Estimates from a network trained on simulations for known or invented materials (not first-principles results).

With ML-r²SCAN+rVV10, we obtain for B2 HoHg(110) deposited on cubic BeSe(110) (remark: this method failed a lab check) a work of separation of 1.23 J/m². With ML-hybrid DFT (HSE06), we obtain for non-crystalline gallium-silicon-tellurium-sulfur (10 at.% Ga, 10 at.% Si, 9 at.% Te and 71 at.% S) (remark: a learned potential made the glass) a predicted gap without tail states of 2.14 eV. Calculations on a HfN(100) contact to ML α-In2Se3 (octahedral In down) with ML-r²SCAN+rVV10 yield a unrelaxed work of separation of 2.49 J/m². With ML-r²SCAN with HSE06 band edges, we obtain for a nitrogen monovacancy in InYN2 (I-42d) (remark: further charges may be stable) a transition level above valence band (+1/0) of 2.03 eV. Calculations on Hf3Ni(100) surface (Pnma) with ML-DFT (r2SCAN) yield an adsorption energy of H by r2SCAN of -1.22 eV. Calculations on the ErAs/AlSb(001) metal-semiconductor junction with ML-r²SCAN with HSE06 band edges (remark: this method failed a lab check; 4f levels left out) yield an electron barrier of 1.05 eV. Calculations on YPb2 on AlN(000-1) with ML-DFT (r2SCAN) yield an interface energy of 1.35 J/m². With ML-r²SCAN with HSE06 band edges, we obtain for Hf on V's site in BaV2TeO8 (P21/c) (in the growth that favours it most) (remark: further charges may be stable) a formation energy with Fermi level in mid gap of 1.66 eV. Calculations on Sb on Si's site in Ba2TiSi2O8 (P4bm) (in the growth that favours it most) with ML-r²SCAN with HSE06 band edges (remark: further charges may be stable) yield a formation energy with Fermi level in mid gap of 1.14 eV. With ML-r²SCAN+rVV10, we obtain for non-crystalline Zr20.8Ta10.7O68.5 (remark: a learned potential made the glass) a density of 6.48 g/cm³. Calculations on copper substituting for palladium in K12PdTi11S30 (P1) (in the growth that favours it most) with ML-r²SCAN with HSE06 band edges (remark: further charges may be stable) yield a formation energy with Fermi level in mid gap of 0.40 eV. With ML-DFT (r2SCAN), we obtain for Li3LuAt6 (C2/m) a static permittivity of 11.7. Calculations on weberite-type Nd3NbO7(101) surface (Cmcm) with ML-r²SCAN+rVV10 yield a surface energy of 1.15 J/m2. With ML-hybrid DFT (HSE06), we obtain for indium substituting for silicon in Sc2Si2O7 (C2/m) (remark: further charges may be stable) a transition level above valence band (0/-1) of 1.15 eV. With ML-DFT (r2SCAN), we obtain for non-crystalline Si24.5Hf8.4Al5.4O37N24.7 (remark: a learned potential made the glass) a static dielectric constant of 9.3. With ML-r²SCAN+rVV10, we obtain for cubic Cu3NbS4(110) deposited on cubic SrF2(110) (remark: this method failed a lab check) a work of separation of 0.63 J/m².